Learned estimates of DFT results for possibly hypothetical materials:

## SbO₂ (Pbca, no. 61), calculated at 300 K
ML-r²SCAN results
lattice thermal conductivity κl in the absence of isotopic disorder: 6.6 W/m-K

## MgPt (Pm3̄m, no. 221), (110) surface plane
ML-RPBE results
RPBE adsorption energy of Cl: -1.19 eV